hafnium disulfide (0001) [P3̄m1]/GeAsSe(001) [Pnna] by ML-r2SCAN+rVV10 (remark: this method failed a lab check) → work per unit area to separate the interface into two free surfaces 0.24 J/m²
tellurium trioxide (0001) [R3̄c]/copper indium diselenide (101) [I4̄2d] by ML-r2SCAN+rVV10 (remark: this method failed a lab check) → work per unit area to separate the interface into two free surfaces 2.04 J/m²
P21/m Nb2Se3(10-1) on P42/mnm MgF2(100) by ML-r2SCAN+rVV10 (remark: this method failed a lab check) → work per unit area to separate the interface into two free surfaces 0.28 J/m²
sodium selenide (110) [Fm3̄m]/silicon disulfide (100) [Ibam], lattice match 2 by ML-r2SCAN+rVV10 (remark: this method failed a lab check) → work per unit area to separate the interface into two free surfaces 0.18 J/m²
P63/mmc AuSn(0001) on P21/c MoO2(100), fit 3 by ML-r2SCAN+rVV10 (remark: this method failed a lab check) → work per unit area to separate the interface into two free surfaces 1.03 J/m²
SnSb₂Te₄(0001) [R3̄m]/silicon nitride (101̄0) [P31c] by ML-r2SCAN+rVV10 (remark: this method failed a lab check) → work per unit area to separate the interface into two free surfaces 0.83 J/m²
R-3 Ba2BiSbO6(10-14) on Fm-3m Cu(111), fit 2 by ML-r2SCAN+rVV10 (remark: this method failed a lab check) → work per unit area to separate the interface into two free surfaces 1.47 J/m²
boron arsenide (110) [F4̄3m]/manganese(II) fluoride (110) [P4₂/mnm] by ML-r2SCAN+rVV10 (remark: this method failed a lab check) → work per unit area to separate the interface into two free surfaces 0.91 J/m²
dinickel germanide (001) [Pnma]/chromium aluminum carbide (0001) [P6₃/mmc] by ML-r2SCAN+rVV10 (remark: this method failed a lab check) → work per unit area to separate the interface into two free surfaces 4.56 J/m²
tungsten carbide (112̄0) [P6̄m2]/tin dioxide (100) [P4₂/mnm] by ML-r2SCAN+rVV10 (remark: this method failed a lab check) → work per unit area to separate the interface into two free surfaces 3.00 J/m²
potassium fluoride (100) [Fm3̄m]/copper germanide (001) [Pmmn] by ML-r2SCAN+rVV10 (remark: this method failed a lab check) → work per unit area to separate the interface into two free surfaces 0.43 J/m²
sodium iodide (110) [Fm3̄m]/tantalum pentoxide (110) [C2/c] by ML-r2SCAN+rVV10 (remark: this method failed a lab check) → work per unit area to separate the interface into two free surfaces 0.64 J/m²
Pnma Bi2S3(100) on P-3m1 BaMg2P2(0001) by ML-r2SCAN+rVV10 (remark: this method failed a lab check) → work per unit area to separate the interface into two free surfaces 0.55 J/m²
nickel fluoride (100) [P4₂/mnm]/copper indium telluride (001) [I4̄2d], lattice match 2 by ML-r2SCAN+rVV10 (remark: this method failed a lab check) → work per unit area to separate the interface into two free surfaces 0.57 J/m²
LaCu₂(101̄1) [P6/mmm]/palladium sulfide (110) [P4₂/m] by ML-r2SCAN+rVV10 (remark: this method failed a lab check) → work per unit area to separate the interface into two free surfaces 2.65 J/m²
Bi₂TeO₅(100) [Aem2]/rubidium hexachlorostannate (111) [Fm3̄m] by ML-r2SCAN+rVV10 (remark: this method failed a lab check) → work per unit area to separate the interface into two free surfaces 0.27 J/m²
tantalum(100) [Im3̄m]/zinc selenide (100) [F4̄3m], lattice match 2 by ML-r2SCAN+rVV10 (remark: this method failed a lab check) → work per unit area to separate the interface into two free surfaces 2.63 J/m²
sodium(110) [Im3̄m]/tungsten trioxide (001) [P4/nmm] by ML-r2SCAN+rVV10 (remark: this method failed a lab check) → work per unit area to separate the interface into two free surfaces 2.02 J/m²
RbNdS₂(0001) [R3̄m]/indium oxide (0001) [R3̄c] by ML-r2SCAN+rVV10 (remark: this method failed a lab check) → work per unit area to separate the interface into two free surfaces 0.67 J/m²
CuAl(101̄) [C2/m]/CuAu₃(110) [Pm3̄m], lattice match 4 by ML-r2SCAN+rVV10 (remark: this method failed a lab check) → work per unit area to separate the interface into two free surfaces 3.26 J/m²
palladium diantimonide (111) [Pa3̄]/LaRh(010) [Cmcm] by ML-r2SCAN+rVV10 (remark: this method failed a lab check) → work per unit area to separate the interface into two free surfaces 2.18 J/m²
strontium oxide (100) [Fm3̄m]/magnesium silicon arsenide (100) [I4̄2d] by ML-r2SCAN+rVV10 (remark: this method failed a lab check) → work per unit area to separate the interface into two free surfaces 0.77 J/m²
barium indate (100) [Ima2]/XeIF₇(112) [I4/m] by ML-r2SCAN+rVV10 (remark: this method failed a lab check) → work per unit area to separate the interface into two free surfaces 1.58 J/m²
indium monotelluride (100) [Fm3̄m]/silica(101̄0) [P3₂21], lattice match 2 by ML-r2SCAN+rVV10 (remark: this method failed a lab check) → work per unit area to separate the interface into two free surfaces 1.24 J/m²
magnesium germanium phosphide (110) [I4̄2d]/Cu₂HgSiSe₄(110) [Pmn2₁] by ML-r2SCAN+rVV10 (remark: this method failed a lab check) → work per unit area to separate the interface into two free surfaces 0.67 J/m²
lead fluoride (110) [Fm3̄m]/magnesium scandium sulfide (110) [Fd3̄m] by ML-r2SCAN+rVV10 (remark: this method failed a lab check) → work per unit area to separate the interface into two free surfaces 1.06 J/m²
Ba₄Ta₂O₉(0001) [P6₃/m]/Ba₂NF(101̄4) [R3̄m] by ML-r2SCAN+rVV10 (remark: this method failed a lab check) → work per unit area to separate the interface into two free surfaces 0.87 J/m²
R3m MoS2(0001) on I4/mcm Mo5Si3(110) by ML-r2SCAN+rVV10 (remark: this method failed a lab check) → work per unit area to separate the interface into two free surfaces 1.36 J/m²
F-43m BN(111)B on Pnnm OsSb2(010) by ML-r2SCAN+rVV10 (remark: this method failed a lab check) → work per unit area to separate the interface into two free surfaces 1.15 J/m²
erbium oxyselenide (0001) [P3̄m1]/calcium titanium silicate (100) [P2₁/c] by ML-r2SCAN+rVV10 (remark: this method failed a lab check) → work per unit area to separate the interface into two free surfaces 1.12 J/m²
Fm-3m SrCl2(111) on Fm-3m Pd(111) by ML-r2SCAN+rVV10 (remark: this method failed a lab check) → work per unit area to separate the interface into two free surfaces 0.86 J/m²
P63/mmc Cr2AlC(0001) on F-43m ZnSe(100), fit 2 by ML-r2SCAN+rVV10 (remark: this method failed a lab check) → work per unit area to separate the interface into two free surfaces 2.59 J/m²